At the ML-r²SCAN+rVV10 level, Th2O3Te (P4/nmm) shows an estimated band-gap energy of 1.57 eV. According to ML-DFT-r2SCAN, LaGaSe3 (Pnma) has a high-frequency relative permittivity of 9.0. At the ML-DFT-r2SCAN level, La9CuPb9O31 (Pm) shows a modulus of rigidity of 45.4 GPa. At the ML-DFT-r2SCAN level, V2Hg9Rh (P4/mmm, tetragonal) shows a heat of formation of 0.08 eV atom⁻¹.